Ba2Sr2Al3Ga3Au4 in C2/m, No. 12 was studied in ML-r2SCAN meta-GGA, where its elastic stiffness constant C13 equals 33 GPa. Y3Cu2Al7 intermetallic in R-3m, No. 166 was studied in ML-r2SCAN meta-GGA, where its elastic stiffness constant C13 equals 51 GPa. Within ML-r2SCAN meta-GGA, VZr5In2 in P-4m2 is found to have an elastic stiffness constant C13 of 62 GPa. Within ML-r2SCAN meta-GGA, sodium lead indium oxide (Na3PbIn3O8) in R-3m, No. 166 is found to have an elastic stiffness constant C13 of 40 GPa. Within ML-r2SCAN meta-GGA, barium platinum oxide (BaPtO3) in P6322, No. 182 is found to have an elastic stiffness constant C13 of 42 GPa. Mg2TiCu intermetallic in P4/mmm, No. 123 was studied in ML-r2SCAN meta-GGA, where its elastic stiffness constant C13 equals 55 GPa. Within ML-r2SCAN meta-GGA, barium niobium sulfide (BaNbS3) in R32, No. 155 is found to have an elastic stiffness constant C13 of 34 GPa. Within ML-r2SCAN+rVV10, TiOCl2 in C2221, No. 20 is found to have an elastic stiffness constant C13 of 10 GPa. Within ML-r2SCAN meta-GGA, NiIr3Pd20W8 in P63/mmc is found to have an elastic stiffness constant C13 of 160 GPa. MgBiAs in P3m1 was studied in ML-r2SCAN+rVV10, where its elastic stiffness constant C13 equals 26 GPa. Li2CuSiS4 in Pmn21, No. 31 was studied in ML-r2SCAN+rVV10, where its elastic stiffness constant C13 equals 34 GPa. Within ML-r2SCAN meta-GGA, Y4Mg5In intermetallic in P4/mmm, No. 123 is found to have an elastic stiffness constant C13 of 37 GPa. Within ML-r2SCAN meta-GGA, Sm2(CN2)3 in C2/m, No. 12 is found to have an elastic stiffness constant C13 of 72 GPa. chromium vanadium nitride (CrV4N5) in I4/mmm, No. 139 was studied in ML-r2SCAN meta-GGA, where its elastic stiffness constant C13 equals 139 GPa. Y3Zn2Al intermetallic in P-3m1, No. 164 was studied in ML-r2SCAN+rVV10, where its elastic stiffness constant C13 equals 27 GPa. Within ML-r2SCAN meta-GGA, Pa2MnAl2GaCo6 in C222, No. 21 is found to have an elastic stiffness constant C13 of 112 GPa. Within ML-r2SCAN meta-GGA, BaPd4La intermetallic in C2/m, No. 12 is found to have an elastic stiffness constant C13 of 59 GPa. Within ML-r2SCAN meta-GGA, praseodymium cobalt boride (PrCoB4) in I4/mmm, No. 139 is found to have an elastic stiffness constant C13 of 76 GPa. CoRuRh2 in P-1 was studied in ML-r2SCAN meta-GGA, where its elastic stiffness constant C13 equals 159 GPa. Ti5Mn6Ga in Immm was studied in ML-r2SCAN meta-GGA, where its elastic stiffness constant C13 equals 45 GPa. Within ML-r2SCAN meta-GGA, Y2PaRu2 intermetallic in C2/c, No. 15 is found to have an elastic stiffness constant C13 of 75 GPa. Within ML-r2SCAN meta-GGA, iridium oxide (Ir3O5) in Pmn21, No. 31 is found to have an elastic stiffness constant C13 of 188 GPa. Sr4In intermetallic in Pbcm, No. 57 was studied in ML-r2SCAN meta-GGA, where its elastic stiffness constant C13 equals 9 GPa. Within ML-r2SCAN meta-GGA, calcium tantalum manganese nitride (Ca9Ta2MnN12) in Cmmm, No. 65 is found to have an elastic stiffness constant C13 of 65 GPa.